| compound | symmetry | method | highest lattice vibrational frequency [cm-1] |
|---|---|---|---|
| monoclinic Al₂AgCa₂ | C2/m | ML-r2SCAN | 303 |
| orthorhombic Au₃Pd₆Ir₄BiSc₃ | Cmmm | ML-r2SCAN | 252 |
| CuCdN3 | P21 | ML-r2SCAN+U | 1920 |
| hexagonal Mn₃GeO₈ | P6₃mc | ML-r2SCAN+U | 774 |
| monoclinic Y₅Si₄ | P2₁/c | ML-r2SCAN | 339 |
| tetragonal C₁₅H₁₂O₅ | P4̄2m | ML-r2SCAN | 3279 |
| monoclinic indium nitrate (In(NO₃)₃) | Cc | ML-r2SCAN | 1625 |
| orthorhombic sodium orthovanadate (Na₃VO₄) | I2₁2₁2₁ | ML-r2SCAN | 920 |
| CrFe2Ag4IrS8 | P1 | ML-r2SCAN | 400 |
| SrPtF6 | P-31c | ML-r2SCAN+U | 650 |
| LiCdZn2(BO3)2F | P-31c | ML-r2SCAN | 1370 |
| hexagonal GaScCO | P6₃mc | ML-r2SCAN | 776 |
| monoclinic Ca₃SiO₄Cl₂ | P2₁/c | ML-r2SCAN | 998 |
| tetragonal Be₄SrLi₂O₆ | P4/ncc | ML-r2SCAN | 1041 |
| rhombohedral Mo₄GaEu₂K₂PO₂₀ | R3c | ML-r2SCAN | 1081 |
| triclinic GaAlAsP | P1̄ | ML-r2SCAN+rVV10 | 450 |
| cubic AuPd₃Sn₂₁In₇ | Fm3̄m | ML-r2SCAN | 164 |
| monoclinic ThLaSr₄Rb₃Cs₃S₁₂ | C2/m | ML-r2SCAN+rVV10 | 331 |
| monoclinic InHgCuTe₃ | Cm | ML-r2SCAN+rVV10 | 189 |
| monoclinic PdCs₂F₄ | C2/m | ML-r2SCAN | 556 |
| tetragonal Ga₅TlSe₈ | P4̄2m | ML-r2SCAN+rVV10 | 296 |
| cubic Cr₄AlSe₈ | F4̄3m | ML-r2SCAN | 345 |
| orthorhombic Ga₃PdBa | Cmcm | ML-r2SCAN | 210 |
| triclinic TiPt₃O₈ | P1 | ML-r2SCAN+U | 761 |